{"compound": "SrMgSiS₄", "space_group": "No. 11", "method": "ML-r²SCAN", "A_U": 1.6}